Estimates for ideal, clean interfaces

1. tetragonal TeO2(101)/zircon-type TbPO4(110) interface: ML-estimated r²SCAN+rVV10 work of separation 0.63 J/m²
2. body-centered tetragonal In(110)/monoclinic TaAs2(20-1) interface: ML-estimated r²SCAN+rVV10 work of separation 1.52 J/m²
3. trigonal TiSe2(0001)/ferroelectric orthorhombic ZrO2(100) interface: ML-estimated r²SCAN+rVV10 (remark: this method failed a lab check: work of separation) work of separation 0.3 J/m²
4. orthorhombic PdGe(101)/tetragonal FePt(101) interface: ML-estimated r²SCAN+rVV10 work of separation 3.23 J/m²
5. hexagonal Mo2GaC(0001)/cubic TiIr3(111) interface: ML-estimated r²SCAN+rVV10 work of separation 5.68 J/m²
6. B2 ErMg(110)/scheelite-type CaZnF4(001) interface: ML-estimated r²SCAN+rVV10 (remark: this method failed a lab check: work of separation) work of separation 2.36 J/m²
7. Fm-3m Ag(100) on Fm-3m SrSe(100): ML-estimated r²SCAN+rVV10 (remark: this method failed a lab check: work of separation) work of separation 0.74 J/m²
8. cubic RbGeI3(110)/cation-ordered rock-salt Li3NbO4(100) interface: ML-estimated r²SCAN+rVV10 work of separation 0.2 J/m²
9. hexagonal Ti(10-11)/orthorhombic Y3Ge5(001) interface: ML-estimated r²SCAN+rVV10 work of separation 3.44 J/m²
10. α-W(110)/monoclinic La2Si2O7(001) interface: ML-estimated r²SCAN+rVV10 (remark: this method failed a lab check: work of separation) work of separation 1.39 J/m²
11. P4/mmm NbRu(110) on P42/mnm ZnF2(100): ML-estimated r²SCAN+rVV10 (remark: this method failed a lab check: work of separation) work of separation 1.88 J/m²
12. Pm-3m KMgH3(110) on Pnma YScO3(001): ML-estimated r²SCAN+rVV10 work of separation 1.98 J/m²
13. LiNbO3(11−20) (lithium niobate structure)–Ti(0001) interface: ML-estimated r²SCAN+rVV10 (remark: this method failed a lab check: a work of adhesion's change between two substrates) work of separation 3.55 J/m²
14. cubic MgS(100)/rock-salt LiF(100) interface: ML-estimated r²SCAN+rVV10 work of separation 0.36 J/m²
15. Mg(0001) on ReO3(110) (rhenium trioxide structure): ML-estimated r²SCAN+rVV10 (remark: this method has passed no lab check, and failed one on pairs that react) work of separation 2.16 J/m²
16. I41/amd YSi2(001) on Pm-3m LaCd(110): ML-estimated r²SCAN+rVV10 work of separation 2.17 J/m²
17. Cr(110) on CaMoO4(001) (scheelite structure): ML-estimated r²SCAN+rVV10 (remark: this method failed a lab check: a work of adhesion's change between two substrates) work of separation 1.86 J/m²
18. face-centered cubic Ni(111)/D022 NbGa3(101) interface: ML-estimated r²SCAN+rVV10 work of separation 3.58 J/m²
19. ZrSi2-type HfGe2(010)/cubic Si(100) interface: ML-estimated r²SCAN+rVV10 (remark: this method failed a lab check: work of separation) work of separation 3.05 J/m²
20. orthorhombic V3B4(001)/body-centered tetragonal In(110) interface: ML-estimated r²SCAN+rVV10 work of separation 3.15 J/m²
21. orthorhombic MoP2(010)/L10 MnPt(101) interface: ML-estimated r²SCAN+rVV10 work of separation 2.31 J/m²
22. cubic ZrC(100)/cubic SrTe(100) interface: ML-estimated r²SCAN+rVV10 (remark: this method failed a lab check: work of separation) work of separation 0.57 J/m²
23. Pnnm PtGe2(110) on P4/mmm PdHg(111): ML-estimated r²SCAN+rVV10 work of separation 2.31 J/m²
24. hexagonal PtSb(10-10)/SnSe(010) [Cmcm] interface: ML-estimated r²SCAN+rVV10 (remark: this method failed a lab check: work of separation) work of separation 0.48 J/m²
25. P63/mmc Tm(0001) on I4/mcm Co2B(110): ML-estimated r²SCAN+rVV10 work of separation 4.48 J/m²
26. cubic Fe(110)/hexagonal Ru(0001) interface: ML-estimated r²SCAN+rVV10 work of separation 5.53 J/m²
27. P63/mmc Ho(0001) on P4/nmm TaMoN(001): ML-estimated r²SCAN+rVV10 work of separation 2.59 J/m²
28. orthorhombic Ta3S2(010)/tetragonal TaO2(101) interface: ML-estimated r²SCAN+rVV10 work of separation 0.68 J/m²
29. P63/mmc Os(10-11) on R-3m PtCoO2(0001): ML-estimated r²SCAN+rVV10 work of separation 6.69 J/m²
30. Fm-3m PaN(111) on P-1 In4Sn3O12(01-1): ML-estimated r²SCAN+rVV10 (remark: this method failed a lab check: work of separation) work of separation 6.84 J/m²
31. bcc Nb(111)/β-Ta2N(0001) interface: ML-estimated r²SCAN+rVV10 work of separation 4.51 J/m²
32. cubic TbHg(100)/orthorhombic FeAl3Si2(001) interface: ML-estimated r²SCAN+rVV10 work of separation 2.89 J/m²